Estimates, from a fitted model

# ML-estimated lattice parameter a [angstroms]; ML-estimated bulk modulus [GPa]; ML-estimated Debye temperature [K]; ML-estimated thermal conductivity [W m⁻¹ K⁻¹]; ML-estimated linear expansion coefficient [10⁻⁶/K]
Ta0.6Ti0.4B2 [P6/mmm] is 3.05 290 794 83 6.3
Ba4PrZn3O12 [Im-3] is 7.7 102 337 1.26 14.1
Sr2Ti0.03Ru0.97O4 [I4/mmm] is 3.89 155 444 5.6 10.4
PrCuSi2 [P4/nmm] is 4.30 101 426 21.4 12.8
Ti0.26Hf0.37Zr0.37NiBi0.5Sn0.5 [F-43m] is 7.3 124 302 3.25 10.1
Al5.7Ga0.3As [R-3m] is 9.7 75 393 29.3 15.7
TiAg3Te4Au [P-43m] is 7.1 35.4 152 0.484 12.7
Li0.2Cd0.95Mn0.05P2 [I4122] is 9.7 56 292 2.63 8.3